At the ML-r²SCAN level, the Tl–V exchange defect in Tl3VO4 (thallium(I) orthovanadate) (C2/c) (charge: 0) shows an energy cost of swapping two nearby atoms of 3.07 eV.
According to ML-r²SCAN, a pair of Gd_Pd and Pd_Gd antisite defects in GdPd5P (P4/mmm) (charge: 0) has an energy cost of swapping two nearby atoms of 3.10 eV.
At the ML-r²SCAN level, a pair of Sn_As and As_Sn antisite defects in As3SnC (Pm-3m) (charge: 0) shows an energy cost of swapping two nearby atoms of 0.36 eV.
At the ML-r²SCAN level, a pair of Mn_Pd and Pd_Mn antisite defects in Ti6Mn5Co4Pd5 (Immm) (charge: 0) shows an energy cost of swapping two nearby atoms of -0.02 eV.
According to ML-r²SCAN+rVV10, a pair of Sb_Si and Si_Sb antisite defects in SbSi (P-3m1) (charge: 0) has an energy cost of swapping two nearby atoms of 0.94 eV.
According to ML-r²SCAN, a pair of Ca_Ba and Ba_Ca antisite defects in Ba3CaIrO6 (R-3c) (charge: 0) has an energy cost of swapping two nearby atoms of 1.21 eV.
At the ML-r²SCAN level, a pair of Ca_Mo and Mo_Ca antisite defects in Na3Ca2MoO6 (C2/m) (charge: 0) shows an energy cost of swapping two nearby atoms of 2.16 eV.
At the ML-r²SCAN level, Ni and Ga on each other's sites in NiGaSi2 (P21/m) (charge: 0) shows an energy cost of swapping two nearby atoms of 1.40 eV.
At the ML-r²SCAN level, a pair of Li_Pd and Pd_Li antisite defects in LiPd2Ga (P4/mmm) (charge: 0) shows an energy cost of swapping two nearby atoms of 0.84 eV.
At the ML-r²SCAN level, the W–V exchange defect in VWNi6 (Pmm2) (charge: 0) shows an energy cost of swapping two nearby atoms of -0.05 eV.
At the ML-r²SCAN level, a pair of P_Mn and Mn_P antisite defects in MnPS4 (C2/m) (charge: 0) shows an energy cost of swapping two nearby atoms of 0.84 eV.
According to ML-r²SCAN, a pair of O_N and N_O antisite defects in Ra3ON2 (Immm) (charge: 0) has an energy cost of swapping two nearby atoms of 1.20 eV.
According to ML-r²SCAN, a pair of Nb_Sn and Sn_Nb antisite defects in SnNbTe2 (R3m) (charge: 0) has an energy cost of swapping two nearby atoms of 3.39 eV.
According to ML-r²SCAN, the interchange of one Ir atom and one Dy atom in IrDy6O12 (P-1) (charge: 0) has an energy cost of swapping two nearby atoms of 2.51 eV.
At the ML-r²SCAN level, a pair of Mg_Mo and Mo_Mg antisite defects in MoMg2 (Pnma) (charge: 0) shows an energy cost of swapping two nearby atoms of 1.28 eV.
According to ML-r²SCAN, a pair of Ga_Pd and Pd_Ga antisite defects in CaPdGa5 (P4/mmm) (charge: 0) has an energy cost of swapping two nearby atoms of 0.97 eV.